Properties predicted by machine learning for real and hypothetical materials (not simulated directly)

Task: estimate the ML-r²SCAN result for orthorhombic intermetallic AgAuIn2 in Amm2.
Answer: smallest principal value of unscreened ħω_p 7.1 eV

Q: What does ML-r²SCAN give for Hf5VC6 in C2/m?
A: The smallest principal value of unscreened ħω_p is 3.6 eV.

Q: What does ML-r²SCAN give for tetragonal intermetallic Ti2NiIn2 in P4/mbm?
A: The smallest principal value of unscreened ħω_p is 1.6 eV.

Task: estimate the ML-r2SCAN+rVV10 result for orthorhombic sodium copper bromide NaCu2Br4 in Imma.
Answer: smallest principal value of unscreened ħω_p 0.7 eV

Task: estimate the ML-r²SCAN result for hexagonal intermetallic LaPtFe in P-6m2.
Answer: smallest principal value of unscreened ħω_p 2.1 eV

Task: estimate the ML-r²SCAN result for orthorhombic HMg5Ni2 in Immm.
Answer: smallest principal value of unscreened ħω_p 4.8 eV

Task: estimate the ML-r²SCAN result for La3Pt4Au2 in C2/m.
Answer: smallest principal value of unscreened ħω_p 2.7 eV

Q: What does ML-r²SCAN give for tetragonal zinc gallium silicide Zn2Ga9Si in P4/mmm?
A: The smallest principal value of unscreened ħω_p is 9.4 eV.

Q: What does ML-r²SCAN give for trigonal chromium iron silicide CrFe3Si2 in P-3m1?
A: The smallest principal value of unscreened ħω_p is 1.2 eV.

Q: What does ML-r²SCAN give for trigonal lanthanum yttrium indium germanide La6YIn2Ge5 in P312?
A: The smallest principal value of unscreened ħω_p is 1.4 eV.

Task: estimate the ML-r²SCAN result for orthorhombic intermetallic CaLaCu10 in Pmmm.
Answer: smallest principal value of unscreened ħω_p 3.7 eV

Task: estimate the ML-r²SCAN result for trigonal aluminum gallium arsenide AlGaAs in P31m.
Answer: smallest principal value of unscreened ħω_p 1.9 eV

Task: estimate the ML-r²SCAN result for rhombohedral neodymium palladium oxide NdPdO3 in R-3c.
Answer: smallest principal value of unscreened ħω_p 3.1 eV

Q: What does ML-r²SCAN give for PdMgSi2 in P21/m?
A: The smallest principal value of unscreened ħω_p is 3.4 eV.

Task: estimate the ML-r²SCAN result for MgRh4 in I4/mmm.
Answer: smallest principal value of unscreened ħω_p 3.6 eV

Task: estimate the ML-r²SCAN result for tetragonal intermetallic ZrZnAl5 in P4/mmm.
Answer: smallest principal value of unscreened ħω_p 5.4 eV